Values estimated by a neural network for materials that may not exist (not simulated directly).

Compound	Symmetry	System	Method	Remark	Result
β-silicon triboride	-	Hᵢ	an ML model of the study of a defect (r²SCAN, against HSE06's band edges)	further charges may be stable	energy of formation of the defect with the Fermi energy at the gap centre, in the growth limit that favours it 1.3 eV
Nb₄Co₅As₅	I4̄, no. 82	Bi(As), at the allowed chemical potentials that minimize its formation energy	ML-r²SCAN with HSE06 band edges	further charges may be stable	ΔHf (EF = E_VBM + Eg/2) 0.7 eV
tungsten disulphide (WS₂)	P6₃/mmc, no. 194	Nb(W)	an ML model of the study of a defect (r²SCAN+rVV10, against HSE06's band edges)	further charges may be stable	energy of formation of the defect with the Fermi energy at the gap centre, in the growth limit that favours it -0.5 eV
cubic aluminum nitride	F4̄3m, no. 216	Al(N)	an ML model of the study of a defect (r²SCAN, against HSE06's band edges, with one trapped carrier's self-interaction removed)	further charges may be stable	energy of formation of the defect with the Fermi energy at the gap centre, in the growth limit that favours it 6.3 eV
MgCuP	Pnma, no. 62	Si(P), at the allowed chemical potentials that minimize its formation energy	ML-r²SCAN with HSE06 band edges	further charges may be stable	ΔHf (EF = E_VBM + Eg/2) 1.3 eV
Hg₂SnSe₄	I4̄, no. 82	Hᵢ	an ML model of the study of a defect (r²SCAN+rVV10, against HSE06's band edges)	further charges may be stable	energy of formation of the defect with the Fermi energy at the gap centre, in the growth limit that favours it 0.7 eV
Cu₂Ga₂Te₃O	C2, no. 5	V(Te), at the allowed chemical potentials that minimize its formation energy	ML-r²SCAN+rVV10 with HSE06 band edges	further charges may be stable	ΔHf (EF = E_VBM + Eg/2) 2.0 eV
AcCl3	P63/m	Mg on Ac's site, in the growth that favours it most	ML-r²SCAN+rVV10 with HSE06 band edges	further charges may be stable	ΔHf (EF = E_VBM + Eg/2) 1.2 eV
Cd4SSe3	Pmm2	Br on S's site	an ML model of the study of a defect (r²SCAN+rVV10, against HSE06's band edges, with one trapped carrier's self-interaction removed)	further charges may be stable	energy of formation of the defect with the Fermi energy at the gap centre, in the growth limit that favours it -0.3 eV
BiScTe₃	P2/m, no. 10	V(Sc), at the allowed chemical potentials that minimize its formation energy	ML-r²SCAN+rVV10 with HSE06 band edges	further charges may be stable	ΔHf (EF = E_VBM + Eg/2) 0.4 eV
LiTl₃S₂	C2/m, no. 12	vanadium on the Li site, at the allowed chemical potentials that minimize its formation energy	ML-r²SCAN with HSE06 band edges	further charges may be stable	ΔHf (EF = E_VBM + Eg/2) 1.0 eV
C₁₂H₈Br₂O	Ccc2, no. 37	H(C), at the allowed chemical potentials that minimize its formation energy	ML-r²SCAN with HSE06 band edges	further charges may be stable	ΔHf (EF = E_VBM + Eg/2) 1.4 eV
Sr₆TeS₅	C2/m, no. 12	V(Te), at the allowed chemical potentials that minimize its formation energy	ML-r²SCAN+rVV10 with HSE06 band edges	further charges may be stable	ΔHf (EF = E_VBM + Eg/2) -0.7 eV
K₂TiTe₃	Cmcm, no. 63	Pdᵢ, at the allowed chemical potentials that minimize its formation energy	ML-r²SCAN with HSE06 band edges	further charges may be stable	ΔHf (EF = E_VBM + Eg/2) 0.8 eV
Cu₆Zn₃Sn₃Se₄S₈	Cm, no. 8	Hᵢ	an ML model of the study of a defect (r²SCAN, against HSE06's band edges)	further charges may be stable	energy of formation of the defect with the Fermi energy at the gap centre, in the growth limit that favours it 1.4 eV
Sr₃AlN₃	Cmce, no. 64	V(N), at the allowed chemical potentials that minimize its formation energy	ML-r²SCAN+rVV10 with HSE06 band edges	further charges may be stable	ΔHf (EF = E_VBM + Eg/2) 0.6 eV
BeAl₂SiSb₄	I4̄2m, no. 121	Hᵢ	an ML model of the study of a defect (r²SCAN+rVV10, against HSE06's band edges)	further charges may be stable	energy of formation of the defect with the Fermi energy at the gap centre, in the growth limit that favours it 1.8 eV
Bi2P4O13	C2/c	Zr on Bi's site, in the growth that favours it most	ML-r²SCAN with HSE06 band edges	further charges may be stable	ΔHf (EF = E_VBM + Eg/2) 1.1 eV
ZrO2	P21/c	Rh on Zr's site	an ML model of the study of a defect (r²SCAN, against HSE06's band edges)	further charges may be stable	energy of formation of the defect with the Fermi energy at the gap centre, in the growth limit that favours it 1.3 eV
Ca₄TlO(AlO₃)₃	Cm, no. 8	Ca(Tl), at the allowed chemical potentials that minimize its formation energy	ML-r²SCAN with HSE06 band edges	further charges may be stable	ΔHf (EF = E_VBM + Eg/2) 0.7 eV
RuOF₂	P2₁, no. 4	V(F), at the allowed chemical potentials that minimize its formation energy	ML-r²SCAN+rVV10 with HSE06 band edges	further charges may be stable	ΔHf (EF = E_VBM + Eg/2) 1.0 eV
Hf₂N₂Se	P6₃/mmc, no. 194	Se(N), at the allowed chemical potentials that minimize its formation energy	ML-r²SCAN with HSE06 band edges	further charges may be stable	ΔHf (EF = E_VBM + Eg/2) 2.7 eV
TlNdS₂	R3̄m, no. 166	Ndᵢ, at the allowed chemical potentials that minimize its formation energy	ML-r²SCAN+rVV10 with HSE06 band edges	further charges may be stable	ΔHf (EF = E_VBM + Eg/2) 3.8 eV
NaSbO3	R-3	interstitial O	an ML model of the study of a defect (r²SCAN, against HSE06's band edges)	further charges may be stable	energy of formation of the defect with the Fermi energy at the gap centre, in the growth limit that favours it 2.9 eV